Values estimated by a neural network for possibly hypothetical materials (not simulated directly):

Formula & Space group & System & Functional & Remark & Transition level above valence band (0/-1) [eV] \\
\hline
Co3P2S8 & P-3m1 & V on Co's site & ML-r2SCAN+rVV10 with HSE06 band edges & further charges may be stable & 2.1 \\
tetragonal rubidium cyanamide & I4/mmm & N self-interstitial & ML-DFT-HSE06 & further charges may be stable & 2.9 \\
tetragonal bismuth orthoarsenate & I4$_{1}$/amd & substitutional N on the O site & ML-DFT-HSE06 & further charges may be stable & 1.6 \\
orthorhombic Sr$_{3}$WN$_{4}$ & Pmn2$_{1}$ & substitutional vanadium on the W site & ML-DD-RSH-CAM & further charges may be stable & 1.7 \\
orthorhombic iron ditelluride & Pnnm & substitutional N on the Te site & ML-r2SCAN with HSE06 band edges & further charges may be stable & 0.6 \\
PNF2 & Cmc21 & F vacancy & ML-DD-RSH-CAM & further charges may be stable & 6.0 \\
C & Fd-3m & interstitial H & ML-DFT-r2SCAN & further charges may be stable & 3.3 \\
orthorhombic Li$_{2}$MgSiS$_{4}$ & Pmn2$_{1}$ & S-site vacancy & ML-DFT-HSE06 & further charges may be stable & 4.1 \\
tetragonal MgCdSi$_{2}$P$_{4}$ & I-4 & P-site vacancy & ML-DFT-HSE06 & further charges may be stable & 1.3 \\
SnS2 & P63mc & P on S's site & ML-r2SCAN+rVV10 with HSE06 band edges & further charges may be stable & 1.2 \\
rhombohedral LaSb$_{5}$O$_{12}$ & R-3m & substitutional As on the O site & ML-DFT-HSE06 & further charges may be stable & 2.8 \\
Zn(HSeO3)2 & P21/c & Se vacancy & ML-r2SCAN with HSE06 band edges & further charges may be stable & 2.5 \\
RbLaTiO4 & P4/nmm & O vacancy & ML-DD-RSH-CAM & further charges may be stable & 5.2 \\
CuAlCl4 & P-42c & interstitial H & ML-DD-RSH-CAM & further charges may be stable & 4.3 \\
monoclinic CaGa$_{2}$GeO$_{6}$ & C2/c & substitutional Na on the Ca site & ML-DD-RSH-CAM & further charges may be stable & 2.4 \\
rhombohedral calcium magnesium dicarbonate & R-3 & substitutional Y on the Ca site & ML-DD-RSH-CAM & further charges may be stable & 7.9 \\
tetragonal MgBeGe$_{2}$N$_{4}$ & I-4 & Mg-site vacancy & ML-DFT-HSE06 & further charges may be stable & 1.4 \\
cubic magnesium ditelluride & Pa-3 & substitutional Ni on the Te site & ML-r2SCAN+rVV10 with HSE06 band edges & further charges may be stable & 0.7 \\
orthorhombic CsCaInS$_{3}$ & Pnma & In on the S site & ML-DD-RSH-CAM & further charges may be stable & 3.1 \\
Ag2CdSnS4 & I-42m & Sb on Sn's site & ML-r2SCAN+rVV10 with HSE06 band edges & further charges may be stable & 1.3 \\
tetragonal MgBeSe$_{2}$ & P-4m2 & Se on the Be site & ML-r2SCAN+rVV10 with HSE06 band edges & further charges may be stable & 2.1 \\
SrMn2Sb2 & P-3m1 & Sr on Sb's site & ML-DFT-HSE06 & further charges may be stable & 0.6 \\
monoclinic calcium dioxide & C2/c & H interstitial defect & ML-DFT-HSE06 & further charges may be stable & 1.4 \\
orthorhombic BaCuScTe$_{2}$Se & Cmcm & Ba-site vacancy & ML-DFT-HSE06 & further charges may be stable & 0.0 \\
monoclinic Mg$_{2}$TeSe & Cm & substitutional Zr on the Se site & ML-DFT-HSE06 & further charges may be stable & 2.2 \\
monoclinic Zn$_{2}$LaGeTeSe$_{3}$ & Cm & Zn-site vacancy & ML-DFT-HSE06 & further charges may be stable & 0.2 \\
Be3B2O3N2 & R3m & O vacancy & ML-r2SCAN+rVV10 with HSE06 band edges & further charges may be stable & 5.5 \\
Rb2NpO2F4 & C2/m & Zn on Rb's site & ML-r2SCAN with HSE06 band edges & further charges may be stable & 4.0 \\
Cd7SnSi8As4P12 & P1 & As vacancy & ML-r2SCAN+rVV10 with HSE06 band edges & further charges may be stable & 0.4 \\
tetragonal AgHg$_{2}$AlSe$_{4}$ & I-42m & substitutional Ca on the Al site & ML-DFT-HSE06 & further charges may be stable & 0.1 \\
tetragonal Cs$_{2}$IF & P4/nmm & I on the F site & ML-r2SCAN with HSE06 band edges & further charges may be stable & 4.7 \\
orthorhombic Ba$_{3}$HfF$_{10}$ & Cmcm & substitutional S on the F site & ML-r2SCAN with HSE06 band edges & further charges may be stable & 4.4 \\